A fitted model's guesses for real and hypothetical materials:

ML-r2SCAN with HSE06 band edges predicts that S-site N in In₂CuAgS₄ (I4̄2m) (in the growth that favours it most) (remark: further charges may be stable) has a defect formation energy at mid-gap of 3.23 eV.
ML-r2SCAN with HSE06 band edges predicts that a Sc-on-In antisite defect in InSc₃S₆ (R3) (in the growth that favours it most) (remark: further charges may be stable) has a defect formation energy at mid-gap of -0.06 eV.
ML-r2SCAN with HSE06 band edges gives O-site N in Bi₃TeO₉B (P6₃) (in the growth that favours it most) (remark: further charges may be stable) a defect formation energy at mid-gap of 3.13 eV.
ML-r2SCAN+rVV10 with HSE06 band edges gives In-site Mg in GaInS₃ (Cmc2₁) (in the growth that favours it most) (remark: further charges may be stable) a defect formation energy at mid-gap of 0.43 eV.
ML-r2SCAN with HSE06 band edges predicts that a Li vacancy in Ti₄Li₂O₉ (P3̄c1) (in the growth that favours it most) (remark: further charges may be stable) has a defect formation energy at mid-gap of 0.77 eV.
ML-r2SCAN+rVV10 with HSE06 band edges predicts that H at an interstitial site in CdTe (P6₃mc) (in the growth that favours it most) (remark: further charges may be stable) has a defect formation energy at mid-gap of 2.00 eV.
ML-r2SCAN with HSE06 band edges gives Ti-site Cr in TiCaTeO₆ (P312) (in the growth that favours it most) (remark: further charges may be stable) a defect formation energy at mid-gap of 0.17 eV.
an ML model of the study of a defect (r2SCAN, against HSE06's band edges) gives H at an interstitial site in GeO (P2₁2₁2₁) (remark: further charges may be stable) a defect formation energy at mid-gap under the most favorable growth conditions of 1.51 eV.
ML-r2SCAN+rVV10 with HSE06 band edges predicts that a Te vacancy in BiY₃Te₆ (P2₁/m) (in the growth that favours it most) (remark: further charges may be stable) has a defect formation energy at mid-gap of 1.54 eV.
an ML model of the study of a defect (r2SCAN+rVV10, against HSE06's band edges, with one trapped carrier's self-interaction removed) predicts that Ga-site Zn in GaNiDy₃S₇ (P6₃) (remark: further charges may be stable) has a defect formation energy at mid-gap under the most favorable growth conditions of 0.41 eV.
ML-r2SCAN with HSE06 band edges predicts that In-site Y in In₄Bi₂S₉ (P3̄c1) (in the growth that favours it most) (remark: further charges may be stable) has a defect formation energy at mid-gap of 0.11 eV.
an ML model of the study of a defect (r2SCAN+rVV10, against HSE06's band edges) gives As-site S in Si₆As₈Se₃ (P31m) (remark: further charges may be stable) a defect formation energy at mid-gap under the most favorable growth conditions of 1.14 eV.